# Properties predicted by machine learning for real and hypothetical materials (not simulated directly)

| Crystal | Symmetry | Method | High-frequency dielectric constant ε_∞ |
|---|---|---|---|
| orthorhombic Cr₃FeSe₆ | Cmc2₁, no. 36 | ML-HSE | 12.8 |
| monoclinic Na₂CaMg(PO₄)₂ | C2/c, no. 15 | ML-r²SCAN | 2.62 |